- RhF3 (No. 167), Co_Rh, at the allowed chemical potentials that minimize its formation energy: ML-r2SCAN with HSE06 band edges (remark: further charges may be stable) formation energy at the VBM for charge state -1 2.26 eV